* Si2O3F2 (space group P321): ML-r2SCAN with spin–orbit coupling conduction-electron spin splitting 0.0 meV
* YCuP2S6 (space group P1): ML-r2SCAN+rVV10 F_vib(298 K) 4 meV atom⁻¹